Machine-learning estimates, not calculations

Calculations on Sr(001) on CoSi2(110) (fluorite structure) with ML-estimated r2SCAN+rVV10 (remark: this method has passed no lab check, and failed one on pairs that react) yield a work of separation of 1.88 J/m².
With ML-estimated r2SCAN+rVV10, we obtain for the hexagonal Hf<sub>2</sub>S(0001)/tetragonal Hf<sub>2</sub>Si(211) interface a work of separation of 3.67 J/m².
With ML-estimated r2SCAN+rVV10, we obtain for R-3 ZnTiO3(10-14) on Ama2 Sr2SnS4(010) a work of separation of 0.89 J/m².
Calculations on the hexagonal YCu<sub>5</sub>(11-21)/orthorhombic PtO<sub>2</sub>(100) interface with ML-estimated r2SCAN+rVV10 (remark: this method failed a lab check: work of separation) yield a work of separation of 4.23 J/m².